In place of calculations or measurements, all entries below give a machine-learned model's estimate of what the named method would yield. Some random noise has been added.

In the case of the first-neighbour pair formed by interstitial Ti and interstitial Co in Si2N2O (Cmc21), the neutral-pair binding energy (positive when the pair is more stable than its separate neutral parts) from surrogate HSE06 is 2.6 eV.
We report the surrogate r2SCAN segregation energy (dopant energy at the best interface site minus that inside the semiconductor) for one Sc atom in an interstitial position at the interface between Re and Si(111) (remark: an idealized interface) as about -1.5 eV.
Density functional theory with surrogate r2SCAN puts the interfacial segregation energy (energy at the preferred interface site, taking the semiconductor interior as zero) for an extra Pt atom between lattice sites at the buried interface of ScCo (relaxed from COD 1523971)-covered Si(110) (remark: an idealized interface) at -3.0 eV.
Turning to vanadium at an interstitial site adjacent to the N_i defect in Al2O3 (C2/m) (remark: all defects neutral), the surrogate HSE06 defect-defect binding energy amounts to 5.77 eV.
At the surrogate r2SCAN level, the segregation energy (energy change on moving the dopant from inside the semiconductor to its most stable interface site) for alpha-FeSi2 on Ge(001) with Te substituting for Ge at the interface (remark: an idealized interface) is -2.29 eV.
